According to ML-r2SCAN, the (10-3) surface of Zr3GaN2Bi (P21/m) has a work function φ of 3.75 eV.
According to ML-r2SCAN, the (10-13) surface of Hf3Ge (P6_3/mmc, no. 194) has a work function φ of 3.88 eV.